About these data: all values are estimated by a machine-learned model of the named method and are neither calculated nor measured. Some random noise has been added.

What does ML-predicted r2SCAN give for the separation energy per unit area (after relaxation, impurity kept on the side that minimizes the energy) of Au(111) bonded to rock salt-type NbN(001) with 1.9e14 B atoms per square centimetre in between (remark: not checked against measurements)? about 1.29 J/m2.
The table lists the ML-predicted r2SCAN+rVV10 relaxed interfacial work of separation for Pd(111) on S-ended Ti2SC(0001) (211 MAX structure) with 3.2 Cr atoms per square nanometre trapped beneath the film (remark: this method has passed no lab check, and failed one on pairs that react) as 2.94 J/m2.
Entry for Al(111) deposited over 6.1 atoms/nm² of F on CrB-type TaB(111) (remark: not checked against measurements): ML-predicted r2SCAN interfacial work of separation = 2.0 J/m².
Q: What is the ML-predicted r2SCAN impurity-modified work of separation for the Zn(0001)/Al2O3(0001) (corundum structure) interface after the addition of 7.7e14 F atoms per square centimetre (remark: not checked against measurements)? A: 1.5 J/m2.
We consider an overlayer of Nb(110) on anti-CdI2-type Ta2C(0001) with 3.0e14 atoms/cm² of F at the buried interface (remark: not checked against measurements), for which the ML-predicted r2SCAN work of separation (relaxed separated slabs minus the joined interface, per unit area, with the impurity on its preferred side) is 3.6 J/m².
